Estimates for ideal, clean interfaces

ML-predicted r2SCAN+rVV10 gives the MoN (112̄0)/LaRh (001) interface an interfacial work of separation of 2.8 J/m^2.
ML-predicted r2SCAN+rVV10 gives the SnO₂ (100)/AgBr (110) interface an interfacial work of separation of 0.8 J/m^2.
ML-predicted r2SCAN+rVV10 predicts that the TiB₂ (101̄1)/Ti₂GaN (0001) interface has an interfacial work of separation of 4.8 J/m^2.
ML-predicted r2SCAN+rVV10 predicts that the Cu (110)/Mo₃B₂ (100) interface has an interfacial work of separation of 4.2 J/m^2.
ML-predicted r2SCAN+rVV10 predicts that the MgAg (110)/LaBi (100) interface has an interfacial work of separation of 1.2 J/m^2.
ML-predicted r2SCAN+rVV10 gives P63/mmc AuSn(0001) on P4/mbm Hf3Si2(110) an interfacial work of separation of 3.6 J/m^2.
ML-predicted r2SCAN+rVV10 gives the NbC (100)/Mo₅Si₃ (101) interface an interfacial work of separation of 2.7 J/m^2.
ML-predicted r2SCAN+rVV10 predicts that I4/mmm Mn2Au(001) on Fm-3m K2PdCl6(100) (remark: this method failed a lab check: work of separation) has an interfacial work of separation of 1.8 J/m^2.
ML-predicted r2SCAN+rVV10 predicts that the WP₂ (010)/Dy (0001) interface has an interfacial work of separation of 3.5 J/m^2.
ML-predicted r2SCAN+rVV10 predicts that the FePt (001)/Fe₃Al (100) interface has an interfacial work of separation of 5.2 J/m^2.
ML-predicted r2SCAN+rVV10 gives the CuAl (112̄)/InGaSb₂ (100) [zincblende (110)] interface (remark: this method failed a lab check: work of separation) an interfacial work of separation of 1.4 J/m^2.
ML-predicted r2SCAN+rVV10 gives Fm-3m Na2Se(110) on F-43m SiGe(110) an interfacial work of separation of 0.8 J/m^2.
ML-predicted r2SCAN+rVV10 gives the Mo₂N (001)/Ag (100) interface an interfacial work of separation of 2.4 J/m^2.
ML-predicted r2SCAN+rVV10 predicts that the Nb₄O₅ (100)/HfN (100) interface has an interfacial work of separation of 3.3 J/m^2.
ML-predicted r2SCAN+rVV10 gives Fm-3m ThN(100) on P212121 BaSiO3(001) (remark: this method failed a lab check: work of separation) an interfacial work of separation of 1 J/m^2.
ML-predicted r2SCAN+rVV10 gives Pa-3 PdSb2(100) on P6222 CrSi2(10-10) (remark: this method failed a lab check: work of separation) an interfacial work of separation of 2.1 J/m^2.